triclinic MgSe₂Br₂ (space group P1̄) by ML-r²SCAN+rVV10 => electron effective mass 1.0 m_e
diamond(001)–LaPt₅ interface by ML-DFT-r2SCAN => interfacial energy per unit area (γ_int) 4.2 J m⁻²
NaPr(SO4)2 (space group P-1) by ML-DFT-HSE06 => high-frequency dielectric constant 2.6
cubic CaTe(100)/monoclinic HfZrO₄(102̄) [ferroelectric hafnia (210)] interface by ML-r²SCAN+rVV10 (remark: this method failed a lab check) => work of separation (WoS) 0.9 J m⁻²
KNbₓSb₁₋ₓO₃ (x = 0.75)/Ba₀.₅Sr₀.₅Sn₀.₇₅Ge₀.₂₅O₃ heterojunction on a (001) SrTiO₃ substrate by an ML model of a dielectric-dependent hybrid with spin–orbit coupling (remark: this method failed a lab check) => conduction-band offset (Ba₀.₅Sr₀.₅Sn₀.₇₅Ge₀.₂₅O₃ minus KNb₀.₇₅Sb₀.₂₅O₃) 0.2 eV
OsPtSb6 (space group C2/m) by ML-r²SCAN+rVV10 => enthalpy of formation -0.2 eV per atom
triclinic CuMoS₂ (space group P1̄), (011̄) face by ML-r²SCAN+rVV10 => IP 5.0 eV
β-(AlₓGa₁₋ₓ)₂O₃ (x = 0.75)/β-AlInₓGa₁₋ₓO₃ (x = 0.5) heterojunction on a (010) β-AlIn₀.₂₅Ga₀.₇₅O₃ substrate by an ML model of a dielectric-dependent hybrid with spin–orbit coupling (remark: this method failed a lab check) => conduction-band offset (β-AlIn₀.₅Ga₀.₅O₃ minus β-Al₁.₅Ga₀.₅O₃) -1.5 eV
trigonal Fr₂MnTiS₄ (space group P3̄m1), neutral Fr vacancy (V_Fr), μ_Fr at the Fr-rich limit by ML-r²SCAN+rVV10 => ΔE_f 2.6 eV
Sr(001) on BaSO4(001) (baryte structure) by ML-r²SCAN+rVV10 with HSE06 band edges => Φ_Bn 1.8 eV
BaLaFeWO6 (space group P21/m) by ML-r²SCAN+U => enthalpy of formation -2.8 eV per atom
Ce2TaVN6 (space group Imm2), temperature: 300 by ML-DFT-r2SCAN => isotope-pure κ_ph at T = 300 K, averaged over directions (BTE, r2SCAN) 6 W/m-K
hexagonal Ce₂Zn₂Ni₈Sn (space group P6̄m2) by ML-DFT-r2SCAN => electrical resistivity at 300 K 48 μΩ-cm
orthorhombic LaCo (space group Pnma) by ML-r²SCAN+rVV10 => predicted band gap 0.0 eV
Ca2CuSi3 (space group Fmmm) by ML-DFT-r2SCAN => enthalpy of formation -0.5 eV per atom
CaPdAlN (space group P4/nmm), (001) surface by ML-DFT-r2SCAN => specific surface energy 0.9 J m⁻²
monolayer PtS2 on CoSi2(110) by ML-r²SCAN+rVV10 => energy per unit area to separate the interface into unrelaxed slabs 1.1 J m⁻²
monoclinic Rb₂Al₃As₃PdS₅ (space group Pc), native Rb interstitial (Rbᵢ) by ML-r²SCAN with HSE06 band edges (remark: further charges may be stable) => acceptor ionization energy (0/-) 1.7 eV
tetragonal Y₂Be₃Zn₃Co₂Cu₁₀ (space group P4mm) by ML-DFT-r2SCAN => predicted band gap 0.0 eV
monoclinic BiCuO₂ (space group P2₁/m), substitutional Pb on the Bi site (Pb_Bi) by ML-r²SCAN+rVV10 with HSE06 band edges (remark: further charges may be stable) => acceptor ionization energy (0/-) 0.2 eV
amorphous Ge₁₉Si₁₆As₁₉Te₄₆ by ML-r²SCAN+D3 (remark: a learned potential made the glass) => predicted band gap E_g excluding band-tail states 1.1 eV
monoclinic MnV₂F₆ (space group C2/m) by ML-r²SCAN+U => predicted band gap 2.3 eV
triclinic Na₃In₄SbTe₆Se (space group P1̄) by ML-DFT-r2SCAN => G 12 GPa
amorphous N₆₆Ba₃₄ (ρ = 2.594 g/cm³) by ML-r²SCAN+rVV10 (remark: a learned potential made the glass) => energy of formation from the elements -0.8 eV per atom